The (101) surface of ZnGeSe3 (I-42d) (from the bulk band edges) was studied in ML-hybrid DFT (HSE06), where its ionisation energy equals 6.3 eV.

CoAl(110) on ZnAl2O4(001) (spinel structure) was studied in ML-r2SCAN+rVV10 with HSE06 band edges, where its n-type barrier height equals 2.5 eV.

Se diffusing interstitially in NbFeSe3 (P2_1/m) (path: the easiest) was studied in ML-r2SCAN on a learned potential's paths, where its migration energy barrier equals 0.5 eV.

SiCH3 (P-3) was studied in ML-hybrid DFT (HSE06), where its E_form equals -0.1 eV per atom.

Within ML-r2SCAN+rVV10, Fe3Se2S (P-3m1) is found to have a shear modulus μ of 30 GPa.

ScTa2Zr4C5 (P6_3/mmc) was studied in ML-DFT (r2SCAN), where its incompressibility equals 195 GPa.

Within ML-r2SCAN+rVV10, a-HfPbOx (Hf:Pb = 87:13) (remark: a learned potential made the glass) is found to have a density (d) of 9.3 g/cm³.

Within ML-r2SCAN with HSE06's shift, a-AlPSiOx (Al:P:Si = 82:12:6) (remark: a learned potential made the glass; this method failed a lab check) is found to have a predicted Tauc bandgap E_g of 6.0 eV.